Wherever a method is named below, the value is a machine-learned estimate of what it would give, not a calculation or measurement. Some random noise has been added.

Modelling substitutional Br on the As site complexed with interstitial Cu in zinc blende gallium arsenide (F4̄3m, #216) with ML-HSE, one finds that the binding energy (positive if they attract) (between neutral defects) is -0.3 eV.
Note on ML MoTe₂ with a single cobalt adatom sitting right next to selenium at a site normally held by Mo: pair binding energy (energy of the isolated neutral defects minus that of the neutral pair) with ML-HSE is 1.92 eV.
Turning to tin substituting for Si at the interface that SiGe(110) forms with Mn₅Ge₃ (remark: an idealized interface), the ML-r²SCAN energy of segregation (dopant at the optimal interface site minus dopant in the semiconductor) amounts to 0.0 eV.
The ML-HSE value of the complex binding energy (sum of the two neutral formation energies minus that of the neutral pair) for an adsorbed titanium atom in the first coordination shell of chlorine occupying one S site in ML MoS₂ is 3.1 eV.
We report the ML-r²SCAN work of separation for a layer of Pb(111) on a substrate of MgO(110) with 5.4 atoms/nm² of chromium sandwiched between them (remark: not checked against measurements) as 0.90 J/m².
For a Ni_i-Cu_i pair in cadmium telluride (CdTe), the binding energy Eb for neutral pair from neutral constituents (isolated defects minus complex) expected from ML-HSE is 0.5 eV.
When the TaNi₂/SiGe(100) interface with nitrogen at a site normally held by Si (remark: an idealized interface) is treated with ML-r²SCAN, the dopant segregation energy is about -3.6 eV.
As for gallium occupying one Si site at the plane of contact between V₃Si and Si(110) (remark: an idealized interface), the segregation energy per atom (most stable interface position minus a position inside the semiconductor) with ML-r²SCAN comes out at -0.7 eV.
Here the neutral-state binding energy for cobalt at a site normally held by Mo in the first coordination shell of the Mo vacancy in ML MoSe₂ is given by ML-HSE as 1.5 eV.
Density functional theory with ML-HSE puts the binding energy of the complex for neutral defects (energy cost of separating the pair) for a nearest-neighbor Niᵢ–Sb_N pair in aluminum nitride at about 1.5 eV.
